Estimates from a network trained on simulations for possibly hypothetical materials (not simulated directly).

Fd-3m MgSc2S4(100) on P4/n SrBr2(001) by ML-r2SCAN+rVV10 (remark: this method failed a lab check) → work of separation 0.72 J/m²